| Compound | Symmetry | Functional | σ_abs/V for a small spherical nanoparticle in water at λ = 700–1350 nm [μm²/μm³] |
|---|---|---|---|
| Ta5Fe3Ni2Ir5F5 | P63mc, hexagonal | ML-DFT (r2SCAN) | 4.3 |